Rough figures, taken from calculations and perturbed at random

alpha-aluminium oxide [R-3c, No. 167], nearest-neighbor N_O–Y_Al pair | approximate HSE06 (remark: N_O–Y_Al(+4) may not be converged; the host may rearrange around N_O–Y_Al(+4); N_O(+4) may not be converged) | binding energy (positive if they attract) (Fermi level at the valence band's top): 0.31 eV